Source of all values: a machine-learned model estimating the named method's output, not calculations or measurements. Some random noise has been added.

Note on chromium at an interstitial site at the boundary between silicon(100) and a film of YGa6 (relaxed from COD 1523759) (remark: an idealized interface): interfacial dopant segregation energy with ML-predicted r2SCAN meta-GGA is -0.60 eV.
For a system consisting of the Mg_Si substitutional defect in the interfacial region of Hf3Si2/silicon(100) (remark: an idealized interface), the ML-predicted r2SCAN meta-GGA segregation energy (best interface site versus semiconductor bulk, negative values favour pile-up) is -2.7 eV.
[ML-predicted r2SCAN meta-GGA] The interface segregation energy (lowest-energy interface site minus semiconductor bulk site) for germanium on the Si sublattice where Er2Pt meets silicon(100) (remark: an idealized interface) is -0.08 eV.
ML-predicted r2SCAN meta-GGA predicts the dopant segregation energy (positive if the dopant prefers the semiconductor interior to every interface site) for a substitutional phosphorus atom at the interface of iron germanide on germanium(100) (remark: an idealized interface) to be -1.7 eV.
Our ML-predicted r2SCAN meta-GGA estimate of the segregation energy per dopant atom for the vanadium interstitial at an interface site in the MoAl5/silicon(111) stack (remark: an idealized interface) is -2.1 eV.
The ML-predicted r2SCAN meta-GGA data give the bulk-to-interface segregation energy for one hafnium atom in an interstitial position sitting between the titanium monoboride film and the silicon(110) surface (remark: an idealized interface) as -2.3 eV.
For reference, the ML-predicted r2SCAN meta-GGA solute segregation energy (energy with the dopant at its preferred interface site less that with it in the semiconductor) for interstitial molybdenum sitting between the rhodium silicide film and the silicon(110) surface (remark: an idealized interface) is -2.3 eV.
When one phosphorus atom in place of a host Si atom at the interface of silicon(100) with an overlayer of platinum digermanide (CaCl2 type) (remark: an idealized interface) is treated with ML-predicted r2SCAN meta-GGA, the segregation energy (dopant energy at the best interface site minus that inside the semiconductor) is about -1.2 eV.
For reference, the ML-predicted r2SCAN meta-GGA interface segregation energy (referenced to the dopant inside the semiconductor, negative if the best interface site attracts it) for an interface between NiGa (CsCl type) and germanium(100) containing substitutional phosphorus on the Ge site (remark: an idealized interface) is about -1.4 eV.
ML-predicted r2SCAN meta-GGA puts the interface segregation energy (referenced to the dopant inside the semiconductor, negative if the best interface site attracts it) for a substitutional indium atom located at the silicon(100)/yttrium (hcp) boundary (remark: an idealized interface) at -1.7 eV.
